Estimated by a model fitted to DFT

At the ML-estimated HSE06 level, the first-neighbour pair formed by the S_O substitutional defect and S occupying one O site in rhombohedral perovskite LaAlO3 shows a binding energy of the complex formed via S_O(0) + S_O(+2) → S_O–S_O(+2) of 1.21 eV.

At the ML-estimated HSE06 level, a nearest-neighbor pair of Ga in place of one Si atom and Al at a Si site in β-Si3N4 shows a charge-neutral pair binding energy of 0.31 eV.